Crystal  Symmetry  Theory  Density [g/cm^3]
orthorhombic YbIrTlGe  Pnma  ML-r²SCAN  13
orthorhombic NiMoO3  Pnma  ML-r2SCAN+U  6.5
hexagonal Ti8CrLu18  P6/mmm  ML-r²SCAN  9.0
rhombohedral Li3CdGe9As13  R3m  ML-r²SCAN  4.7
ZrSc2Sn2N2O10  R-3m  ML-r2SCAN+rVV10  4.7
orthorhombic CsGdHfO4  Cmcm  ML-r²SCAN  7.4
rhombohedral Cs3Ag3Bi2  R-3m  ML-r2SCAN+rVV10  6.2
orthorhombic LaGeAs  Cmcm  ML-r2SCAN+rVV10  6.5